# Properties predicted by machine learning for materials that may not exist (not calculations)

With ML-r2SCAN, we obtain for Y4Rh7Si6 (Im-3m) a direction-averaged coefficient of linear thermal expansion (CLTE) at 300 K of 9 ppm/°C.
With ML-r2SCAN, we obtain for AgC2Ga4 (Cmcm) an estimated Eg of 0.0 eV.
Calculations on Cu3Au (111)/hafnium oxide (111) (baddeleyite type) with ML-r²SCAN+rVV10 with HSE06 band edges yield a Schottky barrier Φn of 1.9 eV.
Calculations on a neutral Ge vacancy in SrGe(PO4)2 (C2/c) (Ge-rich) with ML-r2SCAN yield a formation energy E_f of 11.7 eV.
Calculations on substitutional Sc on the Mg site (ScMg) in MgO with ML-r2SCAN (remark: further charges may be stable) yield a donor level (0/+) above Ev of 6.0 eV.
With ML-r²SCAN+rVV10, we obtain for the (010) surface of BaCrScSe4 (P21/m) a specific surface energy of 0.6 J/m2.
With ML-r²SCAN+rVV10, we obtain for AgCd8Sb32Sn16Zn7 (P-4) a B0 of 47 GPa.
With ML-HSE06, we obtain for the (100) surface of BaScO(BO3) (Pnma) (from the bulk band edges) an ionization energy of 5.8 eV.
Calculations on In3Li9Ni4O15 (P21) with ML-r2SCAN yield an estimated Eg of 0.7 eV.
Calculations on Pd6AgZn (P4/mmm) with ML-r2SCAN yield a modulus of rigidity of 42 GPa.
Calculations on amorphous Ge36Si7Te34S23 with ML-r²SCAN+D3 (remark: a learned potential made the glass) yield an estimated band gap Eg excluding band-tail states of 1.3 eV.
Calculations on barium peroxide (001) covered by cubic lead titanate (100) with ML-r²SCAN+rVV10 with HSE06 band edges yield a valence band offset (PbTiO3 relative to BaO2) of 0.0 eV.
Calculations on GeMnO5Sn (P-1) with ML-HSE06, on the structure from r²SCAN+U yield a high-frequency relative permittivity of 3.6.
Calculations on the nickel subsulfide (10-11)/YCuO2 (11-20) interface with ML-r²SCAN+rVV10 with HSE06 band edges (remark: this method failed a lab check) yield a Schottky barrier Φn of 2.5 eV.
Calculations on AsBeRb (Pnma) with ML-r²SCAN+rVV10 yield an effective mass (holes) of 0.7 mₑ.
With ML-r²SCAN+rVV10 with HSE06 band edges, we obtain for the palladium ditelluride–1L tin monosulfide interface (remark: this method failed a lab check) a Schottky barrier Φn of 1.3 eV.
Calculations on GeNb7 (P-4m2) with ML-PBEsol yield a B0 of 186 GPa.
With ML-r2SCAN, we obtain for copper containing dissolved lithium at 400 kelvin a Gibbs energy of GB segregation of -0.3 eV.
With ML-r²SCAN+rVV10, we obtain for C14H18O4 (P21) an electron effective mass m* of 6 mₑ.
With ML-r²SCAN+rVV10, we obtain for chromium (110)/α-MoB-type molybdenum monoboride (112) (remark: this method failed a lab check) a separation work of 4.5 J/m2.
With ML-PBEsol, we obtain for the (100) surface of Sr12HfGa9Pd3 (Pmm2) a specific surface energy of 0.6 J/m2.
With ML-r²SCAN+rVV10, we obtain for the (100) surface of Br2MoO8 (P21/c) (from the bulk band edges) an ionization energy of 8.5 eV.
With ML-r2SCAN, we obtain for Zr11Cd2N11 (P31) a room-temperature resistivity of 53 μΩ-cm.
With ML-r2SCAN, we obtain for Si3Ge2Te3PtSe2S (I212121) a r2SCAN high-frequency relative permittivity of 12.
Calculations on substitutional Li on the Sr site (LiSr) in Mo4O16P2Sr (I-42m) with ML-r²SCAN with HSE06 band edges (remark: further charges may be stable) yield an acceptor level (-/0) above Ev of 1.4 eV.
Calculations on Ca3F6Zn (P21/c) with ML-r²SCAN+rVV10 yield a formation enthalpy of -3.6 eV atom⁻¹.
With ML-r²SCAN+rVV10, we obtain for BePt2N2 (R-3m) a formation enthalpy of -0.1 eV atom⁻¹.
With ML-r²SCAN with HSE06 band edges, we obtain for a Cu-on-Al antisite (CuAl) in Al2Cu2O3Te (C2) (at the allowed chemical potentials that minimize its formation energy) (remark: further charges may be stable) a formation energy for EF in the middle of the band gap of 1.3 eV.
With ML-r²SCAN+rVV10 with HSE06 band edges, we obtain for substitutional Mg on the Al site (MgAl) in Al2O4Sr (P4/nbm) (at the allowed chemical potentials that minimize its formation energy) (remark: further charges may be stable) a formation energy for EF in the middle of the band gap of 0.4 eV.
Calculations on YInGaSi (Pmmm) with ML-r2SCAN yield a modulus of rigidity of 36 GPa.
Calculations on amorphous W56Ni41P3 oxide with ML-r²SCAN with HSE06's shift (remark: a learned potential made the glass; this method failed a lab check) yield an estimated band gap energy by the Tauc method of 4.2 eV.
Calculations on Sc2(SeO3)3 (P21/c) with ML-r2SCAN yield an electron effective mass m* of 3 mₑ.